Estimates for ideal, clean interfaces

Compound  Theory  Remark  Work of separation [J/m²]
VRh$_{3}$ (100) (Pm$\bar{3}$m) on InN (11$\bar{2}$0) (P6$_{3}$mc)  ML-r2SCAN+rVV10  this method failed a lab check: work of separation  3.4
R-3m Sr2NBr(10-14) on P63/mmc LaSeF(10-10)  ML-r2SCAN+rVV10  -  0.7
Pt (111)/LiYF$_{4}$ (112) stack  ML-r2SCAN+rVV10  this method failed a lab check: a work of adhesion's change between two substrates  0.5
RuAl (110) (Pm$\bar{3}$m) on Bi$_{2}$Te$_{2}$Se (0001) (R$\bar{3}$m)  ML-r2SCAN+rVV10  this method failed a lab check: work of separation  1.4
SrF$_{2}$ (110) (Fm$\bar{3}$m) on Ca$_{3}$WO$_{6}$ (10$\bar{1}$) (P2$_{1}$/c)  ML-r2SCAN+rVV10  -  1.1
Cs (100) (Im$\bar{3}$m) on Ti$_{3}$AlC (100) (Pm$\bar{3}$m)  ML-r2SCAN+rVV10  -  0.6
NbTe$_{2}$ (10$\bar{1}$) (C2/m) on NbIr (101) (P4/mmm)  ML-r2SCAN+rVV10  -  1.6
V$_{3}$B$_{2}$ (100) (P4/mbm) on BaAg$_{2}$ (011) (Imma)  ML-r2SCAN+rVV10  -  2.1
Pt3Sn(111) on B-ended ScB2(11−21) (aluminium diboride structure)  ML-r2SCAN+rVV10  this method has passed no lab check, and failed one on pairs that react  3.8
RuAs$_{2}$ (010) (Pnnm) on FeAs$_{2}$ (001) (Pnnm)  ML-r2SCAN+rVV10  -  2.3
Hf (0001)/ReB$_{2}$ (11$\bar{2}$0) stack  ML-r2SCAN+rVV10  this method has passed no lab check, and failed one on pairs that react  5.4
MoGe$_{2}$ (001) (Pnma) on TiSe$_{2}$ (0001) (P$\bar{3}$m1)  ML-r2SCAN+rVV10  -  1.4
Ni(001) on Ru-ended RuSi(111) (caesium chloride structure)  ML-r2SCAN+rVV10  this method has passed no lab check, and failed one on pairs that react  3.9
Pm-3m Sr3SnO(100) on Pnma Pt3Ge2(101)  ML-r2SCAN+rVV10  -  2
Rh (001)/V$_{2}$O$_{5}$ (001) stack  ML-r2SCAN+rVV10  this method failed a lab check: a work of adhesion's change between two substrates  1.2
Pnma NiSi(111) on Fm-3m Pb(111)  ML-r2SCAN+rVV10  -  2.1
NaNO3(10-14) covered by Cu2ZnGeS4(110)  ML-r2SCAN+rVV10  -  0.2
P63/mmc Mg(10-11) on P63/mmc MoTe2(0001)  ML-r2SCAN+rVV10  this method failed a lab check: work of separation  0.6
K (100) (Im$\bar{3}$m) on Be (0001) (P6$_{3}$/mmc)  ML-r2SCAN+rVV10  -  0.9
I4/m Zr5Te4(110) on Pm-3m ErMg(100)  ML-r2SCAN+rVV10  -  1.7
P6/mmm HfB2(11-20) on Cmcm CrB(010)  ML-r2SCAN+rVV10  -  5.1
Au$_{2}$O$_{3}$ (010) (Fdd2) on SiO$_{2}$ (10$\bar{1}$0) (P3$_{2}$21)  ML-r2SCAN+rVV10  -  2.7
MoO$_{2}$ (100) (P2$_{1}$/c) on PbO (100) (Pbcm)  ML-r2SCAN+rVV10  this method failed a lab check: work of separation  0.5
R-3c LaCuO3(10-14) on P63/mmc Ti2AlC(0001)  ML-r2SCAN+rVV10  -  7.5